Surrogate-model predictions for known or invented materials (not first-principles results).

compound	space group	case	functional	remark	result
CrK	Pmma, orthorhombic	neutral vacant Cr site (Va_{Cr}), Cr-rich	ML-r2SCAN	-	defect formation enthalpy ΔH_f 0.52 eV
Ca3CuZn3	C2/m, monoclinic	(311) surface	ML-r2SCAN	-	work function φ 3.08 eV
Hf2N2Po	P-4m2, tetragonal	vacant N site (Va_{N}), at the defect's most favorable μ limit	ML-r2SCAN with HSE06 band edges	further charges may be stable	E_form (E_F at midgap) 0.91 eV
LuIr2(110) (Fd-3m) deposited on LaTaO4(100) (P2_1/c)	-	-	ML-r2SCAN+rVV10	this method failed a lab check	work of separation 2.05 J m⁻²